Surrogate-model predictions

R-3c LaCuO₃ (01-12) on Pca2₁ Bi₂MoO₆ (110) by ML-r²SCAN+rVV10 (remark: this method failed a lab check: work of separation) -> ideal work of separation (W_sep) 1.1 J m-2
P4₂/mnm SnO₂ (100) on P4₂/ncm AuBr (001) by ML-r²SCAN+rVV10 -> ideal work of separation (W_sep) 0.2 J m-2
Fm-3m Ag (110) on Im-3m W (110) by ML-r²SCAN+rVV10 -> ideal work of separation (W_sep) 2.9 J m-2
R-3m As (0001) on Pm-3m LaB₆ (111) by ML-r²SCAN+rVV10 -> ideal work of separation (W_sep) 0.6 J m-2
Fm-3m Cu (111) on P6₃/mmc Re (10-10) by ML-r²SCAN+rVV10 -> ideal work of separation (W_sep) 4 J m-2
I4/mmm In(101) on P-3m1 Er2O2Se(0001) by ML-r²SCAN+rVV10 (remark: this method failed a lab check: work of separation) -> ideal work of separation (W_sep) 0.7 J m-2
P-62m Pt₂Ge (10-10) on P6₃/mmc V₂AlC (0001) by ML-r²SCAN+rVV10 -> ideal work of separation (W_sep) 4.9 J m-2
Pnma IrGe(001) on Pnma Co2Si(101) by ML-r²SCAN+rVV10 -> ideal work of separation (W_sep) 3.8 J m-2
Be (0001)/WO₃ (001) by ML-r²SCAN+rVV10 (remark: this method failed a lab check: a work of adhesion's change between two substrates) -> separation work 1.5 J m-2
R-3m Y₂C (0001) on P4/mbm Ta₃B₂ (110) by ML-r²SCAN+rVV10 -> ideal work of separation (W_sep) 3.3 J m-2
Ir (111)/MgWO₄ (−111) by ML-r²SCAN+rVV10 (remark: this method failed a lab check: a work of adhesion's change between two substrates) -> separation work 1.1 J m-2
I-42d MgSiAs₂ (100) on F-43m ZnS (110) by ML-r²SCAN+rVV10 -> ideal work of separation (W_sep) 0.7 J m-2
Cmce CoGe₂ (111) on Cmcm NiB (111) by ML-r²SCAN+rVV10 -> ideal work of separation (W_sep) 2.3 J m-2
P2₁/c Co₂Al₉ (001) on Pm-3m NbO (100) by ML-r²SCAN+rVV10 -> ideal work of separation (W_sep) 3.5 J m-2
Pnnm CaBr₂ (010) on I4/mmm PbF₄ (001) by ML-r²SCAN+rVV10 -> ideal work of separation (W_sep) 0.6 J m-2
Fd-3m YNi₂ (111) on P6/mmm NbAu₂ (11-20) by ML-r²SCAN+rVV10 -> ideal work of separation (W_sep) 3.6 J m-2
Pm-3m PrB₆ (111) on P4₂/mnm TaO₂ (101) by ML-r²SCAN+rVV10 -> ideal work of separation (W_sep) 1.9 J m-2
P6₃/mmc Sr (0001) on P6₃mc InN (10-10) by ML-r²SCAN+rVV10 (remark: this method failed a lab check: work of separation) -> ideal work of separation (W_sep) 2.1 J m-2
Fm-3m Th(100) on Pnma IrSi(011) by ML-r²SCAN+rVV10 -> ideal work of separation (W_sep) 3.7 J m-2
P6₃/mmc Cr₂AlC (10-10) on P4/mmm CuAu (001) by ML-r²SCAN+rVV10 -> ideal work of separation (W_sep) 2.5 J m-2
Fm-3m Rh₂P (110) on Pnma PtSi (100) by ML-r²SCAN+rVV10 -> ideal work of separation (W_sep) 2.8 J m-2
Pm-3m HfRu(110) on I4/mmm Sr2TiO4(001) by ML-r²SCAN+rVV10 (remark: this method failed a lab check: work of separation) -> ideal work of separation (W_sep) 1.2 J m-2
P21/m PbTi3O7(101) on R-3m RbLaO2(0001) by ML-r²SCAN+rVV10 -> ideal work of separation (W_sep) 0.3 J m-2
Cmcm BaPd (010) on Fd-3m LaRu₂ (110) by ML-r²SCAN+rVV10 -> ideal work of separation (W_sep) 1.7 J m-2